Calculated results with some random noise added

GaN (P63mc), Ge migration by the interstitial mechanism, wurtzite, charge +4
functional: approximate HSE06
remark: In r2SCAN a form with the displaced host atom further from the guest, or the host further rearranged, lies up to 0.5 eV below the lowest compact form
migration barrier (within the (0 0 1) plane): 1.35 eV

zinc-blende boron arsenide, Zn_i migration, +2 charge state
functional: approximate r2SCAN
migration barrier (in all three dimensions): 1.35 eV

SnO2 (P42/mnm), F migration by the vacancy mechanism, rutile, on O's site, paired with a vacancy of O, charge +1
functional: approximate HSE06
remark: The lowest form has the vacancy as far from the guest as the definition allows, so they may repel, and be kept together only by the definition; In r2SCAN, at the highest saddle, a mostly filled level lies 0.13 eV above the host's conduction edge, so with that method's gap the defect may not hold this charge there
migration barrier (in all three dimensions): 2.57 eV

Ga2O3 (C2/m), vanadium migration by the interstitial mechanism, β-phase, charge +3, unpaired electrons: 2
functional: approximate r2SCAN
remark: In r2SCAN a form with the displaced host atom further from the guest, or the host further rearranged, lies up to 0.2 eV below the lowest compact form
migration barrier (along [0 0 1]): 0.69 eV

hexagonal boron nitride, Mn_i migration, +2 charge state, unpaired electrons: 5
functional: approximate r2SCAN
migration barrier (within the (0 0 1) plane): 0.4 eV

SiC (F-43m), Ca migration by the interstitial mechanism, 3C, charge +2
functional: approximate r2SCAN
migration barrier (in all three dimensions): 1.9 eV

rutile germanium dioxide, W_i migration, +6 charge state
functional: approximate r2SCAN
remark: r2SCAN's barrier changed by -0.87 eV from the smaller supercell to the larger, so it may not be converged in the cell's size; In r2SCAN a form with the displaced host atom further from the guest, or the host further rearranged, lies up to 0.9 eV below the lowest compact form
migration barrier (along [0 0 1]): 1.91 eV

BeO (P63mc), Ca migration by the interstitial mechanism, wurtzite, charge +2
functional: approximate HSE06
remark: r2SCAN's barrier changed by +0.30 eV from the smaller supercell to the larger, so it may not be converged in the cell's size
migration barrier (within the (0 0 1) plane): 2.43 eV

bixbyite indium oxide, Pt_i migration, +2 charge state
functional: approximate r2SCAN
remark: r2SCAN's barrier changed by +0.32 eV from the smaller supercell to the larger, so it may not be converged in the cell's size
migration barrier (in all three dimensions): 1.43 eV

wurtzite zinc oxide, migration of the Be_Zn–V_Zn pair, -2 charge state
functional: approximate r2SCAN
migration barrier (in all three dimensions): 1.27 eV

ZnS (F-43m), Si migration by the interstitial mechanism, zinc-blende, charge 0
functional: approximate HSE06
remark: At the highest saddle the closed shell isn't the lowest electronic state
migration barrier (in all three dimensions): 0.4 eV

Ti (P63/mmc), N migration by the interstitial mechanism, hcp
functional: approximate r2SCAN
migration barrier (in all three dimensions): 2.56 eV